A fitted model's guesses for real and hypothetical materials (not first-principles results).

At the ML-r²SCAN+rVV10 with HSE06 band edges level, Rh(001) on LiAlO2(100) (γ-LiAlO2 structure) shows an n-type Schottky barrier of 2.7 eV.
According to ML-r²SCAN+rVV10 with HSE06 band edges, the Ta(110)–NaCl(110) interface has an n-type Schottky barrier of 1.7 eV.
According to ML-r²SCAN+rVV10 with HSE06 band edges, the Fe(110)–LiGaO₂(100) interface has an n-type Schottky barrier of 1.4 eV.
At the ML-r²SCAN+rVV10 with HSE06 band edges level, the Sn(100)–NaTaO₃(001) interface shows an n-type Schottky barrier of 0.1 eV.
According to ML-r²SCAN+rVV10 with HSE06 band edges, the Ir(111)–BeO(11−20) interface has an n-type Schottky barrier of 5.8 eV.
According to ML-r²SCAN+rVV10 with HSE06 band edges, the Pt(001)–Sc₂O₃(110) interface has an n-type Schottky barrier of 3.0 eV.
According to ML-r²SCAN+rVV10 with HSE06 band edges, the Ag(111)–Sr₂TiO₄(001) interface has an n-type Schottky barrier of 1.4 eV.
At the ML-r²SCAN+rVV10 with HSE06 band edges level, the Zn(0001)–LiCl(001) interface shows an n-type Schottky barrier of 3.9 eV.
According to ML-r²SCAN+rVV10 with HSE06 band edges, the Sr(001)–CaZrO₃(001) interface has an n-type Schottky barrier of 0.7 eV.
At the ML-r²SCAN+rVV10 with HSE06 band edges level, the Pt(111)–SrMoO₄(001) interface shows an n-type Schottky barrier of 1.6 eV.
According to ML-r²SCAN+rVV10 with HSE06 band edges, the Ag(111)–CaMoO₄(112) interface has an n-type Schottky barrier of 0.7 eV.
At the ML-r²SCAN+rVV10 with HSE06 band edges level, the Pb(111)–KBr(001) interface shows an n-type Schottky barrier of 2.5 eV.
At the ML-r²SCAN+rVV10 with HSE06 band edges level, Pb(001) on GeO2(100) (rutile structure) shows an n-type Schottky barrier of -0.3 eV.
According to ML-r²SCAN+rVV10 with HSE06 band edges, the Sr(111)–MgF₂(101) interface has an n-type Schottky barrier of 1.5 eV.
At the ML-r²SCAN+rVV10 with HSE06 band edges level, Au(001) on V2O5(001) (shcherbinaite structure) shows an n-type Schottky barrier of 0.6 eV.
At the ML-r²SCAN+rVV10 with HSE06 band edges level, the Zn(0001)–BeAl₂O₄(101) interface shows an n-type Schottky barrier of 4.2 eV.